Surrogate-model predictions

The (Li_i + Si_i) complex in diamond cubic Si was studied in estimated HSE06, where its E_bind for (Li_i–Si_i)× formed from Li_i• + Si_i′ (positive means attraction) equals 1.16 eV.
Within ML-HSE06, the (C_O + O_i) complex in cubic In2O3 is found to have an E_bind for Fermi level in the middle of the gap (positive means attraction) of 2.93 eV.
Within ML-HSE06, the (As_Si + Y_Si) complex in beta-Si3N4 (space group P6_3/m, #176) is found to have an E_bind for neutral pair from neutral constituents (positive means attraction) of 4.04 eV.
Within ML-estimated HSE06, interstitial K next to interstitial Ni in BN (space group F-43m) is found to have an E_bind for (K_i–Ni_i)••• formed from K_i• + Ni_i•• (positive means attraction) of -1.29 eV.
Within surrogate HSE06, the (Hf_Zn + Vac_O) complex in wurtzite ZnO is found to have an E_bind for (Hf_Zn–Vac_O)•••• formed from Hf_Zn•• + Vac_O•• (positive means attraction) of -1.88 eV.
Within estimated HSE06, the (Te_Si + C_i) complex in 4H-SiC is found to have an E_bind for Fermi level at the conduction band minimum (positive means attraction) of 1.53 eV.
Within ML-estimated HSE06, the (Fe_Ga + In_i) complex in indium gallium zinc oxide InGaZnO4 (space group P2/m, #10) (chemically ordered alloy) is found to have an E_bind for Fermi level in the middle of the gap (positive means attraction) of 0.82 eV.
Ga on Mg's site next to La on Mg's site in MgO (space group Fm-3m) was studied in surrogate HSE06, where its E_bind for neutral pair from neutral constituents (positive means attraction) equals 1.82 eV.
Within estimated HSE06, the (Ag_Hf + Nb_Hf) complex in monoclinic HfO2 (space group P2_1/c, #14) is found to have an E_bind for (Ag_Hf–Nb_Hf)× formed from Ag_Hf′ + Nb_Hf• (positive means attraction) of 0.46 eV.
The (Cu_i + Li_i) complex in zinc-blende GaAs was studied in ML-estimated HSE06, where its E_bind for Fermi level at the valence band maximum (positive means attraction) equals -0.14 eV.
Zn on Si's site next to interstitial F in HfSiO4 (space group I41/amd) was studied in estimated HSE06, where its E_bind for (Zn_Si–F_i)•• formed from Zn_Si• + F_i• (positive means attraction) equals 0.56 eV.
Within ML-predicted HSE06, the (F_O + Si_Hf) complex in ordered Hf0.5Zr0.5O2 (space group Pc, #7) (chemically ordered alloy) is found to have an E_bind for neutral pair from neutral constituents (positive means attraction) of 0.8 eV.
Within surrogate HSE06, Cl on Sb's site next to Ge on Ga's site in zinc-blende GaSb (space group F-43m) is found to have an E_bind for (Cl_Sb–Ge_Ga)• formed from Cl_Sb× + Ge_Ga• (positive means attraction) of 0.49 eV.
Within estimated HSE06, the (In_Al + Na_i) complex in wurtzite AlN is found to have an E_bind for (In_Al–Na_i)• formed from In_Al× + Na_i• (positive means attraction) of 0.09 eV.
The (Be_La + Ge_La) complex in rhombohedral perovskite LaAlO3 was studied in surrogate HSE06, where its E_bind for neutral pair from neutral constituents (positive means attraction) equals 3.8 eV.
The (Al_Sn + Na_Sn) complex in rutile SnO2 (space group P4_2/mnm, #136) was studied in ML-estimated HSE06, where its E_bind for neutral pair from neutral constituents (positive means attraction) equals 1.38 eV.